These calculated values have been blurred a little, so none is exact

α-Al2O3 (R-3c), Zr on Al's site next to Zr on Al's site / approximate HSE06 / (-/2-) CTL above the VBM 7.43 eV
wurtzite GaN (P63mc), As on N's site next to Be on Ga's site / approximate HSE06 (remark: As_N–Be_Ga can rearrange into a lower defect) / pair binding energy (isolated defects minus complex) for As_N[+] + Be_Ga[0] + h⁺ -> (As_N–Be_Ga)[2+] 2.08 eV
α-quartz SiO2 (P3221), Si vacancy / approximate HSE06 (remark: the host may rearrange around v_Si(-2); v_Si(-3) may not be converged) / (2-/3-) CTL below the CBM 2.61 eV
4H-SiC (P63mc), Al–O complex (Al_Si–O_i) / approximate HSE06 / pair binding energy (isolated defects minus complex) for Al_Si[-] + O_i[0] -> (Al_Si–O_i)[-] 0.28 eV
GaAs, Cu–Sn complex (CuGa–SnGa) / approximate HSE06 / (0/-) CTL below the CBM 1.45 eV
2H-MoS2 (P63/mmc), Cl–P complex (ClS–PS) / approximate HSE06 / pair binding energy (isolated defects minus complex) for Cl_S[+] + P_S[-] -> (Cl_S–P_S)[0] 0.49 eV
c-In2O3, C–H complex (C_O–H_i) / approximate HSE06 (remark: the host may rearrange around C_O–H_i(+5); C_O–H_i(+5) may not be converged; C_O(+6) may not be converged) / pair binding energy (isolated defects minus complex) for EF = Ev + Eg/2 -1.15 eV
HfO2 (P21/c), Ti migration by the vacancy mechanism, monoclinic, on Hf's site, paired with a vacancy of Hf, charge -4 / approximate r2SCAN / energy barrier for migration along [0 0 1] 2.13 eV
monoclinic ZrO2 (P21/c), Ga–Ge complex (GaZr–GeZr) / approximate HSE06 (remark: the host may rearrange around Ga_Zr–Ge_Zr(+1)) / (+/0) CTL above the VBM 0.73 eV
wurtzite AlN (P63mc), Be on Al's site next to Y on Al's site / approximate HSE06 / (0/-) CTL above the VBM 1.25 eV
ZnSe, migration of the Mn interstitial, q=+2, unpaired electrons: 5 / approximate r2SCAN / barrier to long-range migration in three dimensions 0.96 eV
CaF2 (Fm-3m), migration of the vanadium interstitial, fluorite-type, q=+3, unpaired electrons: 2 / approximate HSE06 (remark: r2SCAN's barrier changed by -0.44 eV from the smaller supercell to the larger, so it may not be converged in the cell's size) / barrier to long-range migration in three dimensions 2.7 eV
h-BN (P63/mmc), C on B's site next to O on N's site / approximate HSE06 / pair binding energy (isolated defects minus complex) for C_B[0] + O_N[0] -> (C_B–O_N)[0] 1.36 eV
β-Si3N4 (P63/m), Hf–vacancy complex (HfSi–VN) / approximate HSE06 / (0/-) CTL above the VBM 3.05 eV
diamond-cubic Ge (Fd-3m), B on Ge's site next to interstitial Li / approximate HSE06 / pair binding energy (isolated defects minus complex) for EF = Ev + Eg/2 0.26 eV
wurtzite ZnO (P63mc), Mg on Zn's site next to N on O's site / approximate HSE06 / pair binding energy (isolated defects minus complex) for EF = Ev + Eg/2 0.28 eV